Machine-learning estimates, not calculations

When Mg occupying one Ge site and the Si-on-Ge substitution on neighbouring sites in quartz-type GeO2 is calculated with ML-predicted HSE06 (remark: shallow levels aren't counted), the transition level below conduction band (+1/0) is 4.62 eV.
When Li substituting for Zn with a single C atom replacing O as its nearest neighbour in wurtzite ZnO is calculated with estimated HSE06 (remark: shallow levels aren't counted), the charge transition level (+5/+4) below the conduction band minimum is 2.08 eV.
When the 1NN complex of an extra Cu atom between lattice sites with substitutional As on the O site in monoclinic HfO2 (space group P21/c) is calculated with ML-estimated HSE06 (remark: shallow levels aren't counted), the +6/+5 transition level relative to the CBM (downward) is 4.28 eV.
When a beryllium interstitial paired with a nickel interstitial in theta-Al2O3 (space group C2/m) is calculated with estimated HSE06 (remark: shallow levels aren't counted), the depth of the +3/+2 level below the CBM is 4.28 eV.
When a nearest-neighbor pair of Sr replacing a Ti atom and Nb in place of one Ti atom in anatase TiO2 is calculated with ML-HSE06 (remark: shallow levels aren't counted), the distance of the +2/+1 level below the conduction band is 2.86 eV.
When sulfur at an oxygen site beside a Ge_Hf substitution in HfZrO4 (space group Pc) (an ordered alloy) is calculated with estimated HSE06 (remark: shallow levels aren't counted), the charge transition level (+4/+2) below the conduction band minimum is 3.77 eV.
When bismuth substituting for silicon paired with a manganese atom at an interstitial site in 4H-SiC (space group P63mc) is calculated with ML-estimated HSE06 (remark: shallow levels aren't counted), the transition level below conduction band (+2/+1) is 1.66 eV.
We ran ML-HSE06 on a single S atom replacing As next to a single Br atom replacing As in zinc-blende GaAs (remark: shallow levels aren't counted) and found that its transition level below conduction band (+3/+1) is 0.63 eV.